According to ML-r2SCAN, InAg10 [C2/m, no. 12] has an estimated band gap of 0.0 eV.